## ZnGeP2 (I-42d), Sb on Ge's site, in the growth that favours it most
ML-r2SCAN+rVV10 with HSE06 band edges results
remark: further charges may be stable
formation energy for E_F in the middle of the band gap: 1.29 eV

## YK3As2O6 (P-3m1), K_{As}, at the defect's most favorable μ limit
ML-r2SCAN with HSE06 band edges results
remark: further charges may be stable
formation energy for E_F in the middle of the band gap: 2.45 eV

## Ga4YLa3O12 (R3c), La_{i}, at the defect's most favorable μ limit
ML-r2SCAN with HSE06 band edges results
remark: further charges may be stable
formation energy for E_F in the middle of the band gap: 6.85 eV

## ordered Hf0.75Zr0.25O2 (P-1), Zr_{Hf}, at the defect's most favorable μ limit
ML-r2SCAN with HSE06 band edges results
remark: further charges may be stable
formation energy for E_F in the middle of the band gap: 0.16 eV

## BP (F-43m), Si_{P}
an ML model of the study of a defect (r2SCAN, against HSE06's band edges) results
remark: further charges may be stable
mid-gap defect formation energy in the most favourable chemical-potential limit: 0.82 eV

## Y2Mo3O12 (Pba2), Mg on Y's site, in the growth that favours it most
ML-r2SCAN with HSE06 band edges results
remark: further charges may be stable
formation energy for E_F in the middle of the band gap: 1.38 eV

## AlCd2NaO4 (Pmn21), Mg_{Na}, at the defect's most favorable μ limit
ML-r2SCAN with HSE06 band edges results
remark: further charges may be stable
formation energy for E_F in the middle of the band gap: -0.76 eV

## BeZn3Se4 (I-42m), In_{Be}, at the defect's most favorable μ limit
ML-r2SCAN with HSE06 band edges results
remark: further charges may be stable
formation energy for E_F in the middle of the band gap: 0.39 eV

## YAuSnS3 (Cmcm), Cr on Sn's site, in the growth that favours it most
ML-r2SCAN+rVV10 with HSE06 band edges results
remark: further charges may be stable
formation energy for E_F in the middle of the band gap: 1.19 eV

## YAsO4 (I41/amd), Zr_{Y}, at the defect's most favorable μ limit
ML-r2SCAN with HSE06 band edges results
remark: further charges may be stable
formation energy for E_F in the middle of the band gap: 0.02 eV

## AlLi3F6 (Pna21), Be_{i}, at the defect's most favorable μ limit
ML-r2SCAN with HSE06 band edges results
remark: further charges may be stable
formation energy for E_F in the middle of the band gap: 0.21 eV

## TeO2 (P212121), Sn_{Te}, at the defect's most favorable μ limit
ML-r2SCAN with HSE06 band edges results
remark: further charges may be stable
formation energy for E_F in the middle of the band gap: 2.38 eV

## In2CuPS2 (I-4m2), Hf_{In}, at the defect's most favorable μ limit
ML-r2SCAN with HSE06 band edges results
remark: further charges may be stable
formation energy for E_F in the middle of the band gap: 1.22 eV

## hexagonal β-CuSCN, As_{S}
an ML model of the study of a defect (r2SCAN, against HSE06's band edges) results
remark: further charges may be stable
mid-gap defect formation energy in the most favourable chemical-potential limit: 0.95 eV

## orthorhombic TiCdO3 (Pnma), H_{i}
an ML model of the study of a defect (r2SCAN, against HSE06's band edges) results
remark: further charges may be stable
mid-gap defect formation energy in the most favourable chemical-potential limit: 0.04 eV

## AlZnLa3S7 (P63), Mn_{Al}, at the defect's most favorable μ limit
ML-r2SCAN with HSE06 band edges results
remark: further charges may be stable
formation energy for E_F in the middle of the band gap: -0.09 eV

## VTe2Cl3F6 (P1), S_{Cl}, at the defect's most favorable μ limit
ML-r2SCAN+rVV10 with HSE06 band edges results
remark: further charges may be stable
formation energy for E_F in the middle of the band gap: 1.07 eV

## ordered Si0.75Ge0.25O2 (I-42d), Fe_{Si}
an ML model of the study of a defect (r2SCAN, against HSE06's band edges) results
remark: further charges may be stable
mid-gap defect formation energy in the most favourable chemical-potential limit: 1.56 eV

## ZnCaSi2O6 (C2/c), La_{Ca}, at the defect's most favorable μ limit
ML-r2SCAN with HSE06 band edges results
remark: further charges may be stable
formation energy for E_F in the middle of the band gap: 0.15 eV

## schafarzikite-type ZnSb2O4, H_{i}, at the defect's most favorable μ limit
ML-r2SCAN with HSE06 band edges results
remark: further charges may be stable
formation energy for E_F in the middle of the band gap: 0.65 eV

## Nb2S9 (P-1), O_{S}, at the defect's most favorable μ limit
ML-r2SCAN+rVV10 with HSE06 band edges results
remark: further charges may be stable
formation energy for E_F in the middle of the band gap: 1.44 eV

## Ba2Nd5Fe5O17 (P-1), Al on Nd's site, in the growth that favours it most
ML-r2SCAN with HSE06 band edges results
remark: further charges may be stable
formation energy for E_F in the middle of the band gap: 2.23 eV

## GeAsSe (Pnna), F_{Se}, at the defect's most favorable μ limit
ML-r2SCAN+rVV10 with HSE06 band edges results
remark: further charges may be stable
formation energy for E_F in the middle of the band gap: 1.32 eV

## UCr2Na2S6 (R-3), Cr_{i}, at the defect's most favorable μ limit
ML-r2SCAN+rVV10 with HSE06 band edges results
remark: further charges may be stable
formation energy for E_F in the middle of the band gap: 1.48 eV

## CdCu2GeTe3S (Cm), Te_{S}, at the defect's most favorable μ limit
ML-r2SCAN+rVV10 with HSE06 band edges results
remark: further charges may be stable
formation energy for E_F in the middle of the band gap: -0.05 eV

## Cu2O (Pn-3m), Pd_{Cu}, at the defect's most favorable μ limit
ML-r2SCAN with HSE06 band edges results
remark: further charges may be stable
formation energy for E_F in the middle of the band gap: 1.16 eV

## enargite-type Cu3PSe4, H_{i}
an ML model of the study of a defect (r2SCAN, against HSE06's band edges) results
remark: further charges may be stable
mid-gap defect formation energy in the most favourable chemical-potential limit: 1.68 eV

## Ca4LaO10B3 (Cm), Mg_{La}, at the defect's most favorable μ limit
ML-r2SCAN with HSE06 band edges results
remark: further charges may be stable
formation energy for E_F in the middle of the band gap: 0.46 eV

## YCuOSe (P4/nmm, no. 129), manganese-for-yttrium substitution, at the chemical potential limit most favorable to the defect
ML-r2SCAN with HSE06 band edges results
remark: further charges may be stable
formation energy for E_F in the middle of the band gap: 0.76 eV

## SrZn7O8 (P3m1), Ho on Zn's site
an ML model of the study of a defect (r2SCAN, against HSE06's band edges) results
remark: further charges may be stable
mid-gap defect formation energy in the most favourable chemical-potential limit: -0.60 eV

## TmLaO2Te (I4mm), N_{i}
an ML model of the study of a defect (r2SCAN, against HSE06's band edges) results
remark: further charges may be stable
mid-gap defect formation energy in the most favourable chemical-potential limit: 3.18 eV

## ordered Sn0.875Ge0.125O2 (Immm), Sb_{Sn}, at the defect's most favorable μ limit
ML-r2SCAN with HSE06 band edges results
remark: further charges may be stable
formation energy for E_F in the middle of the band gap: -1.51 eV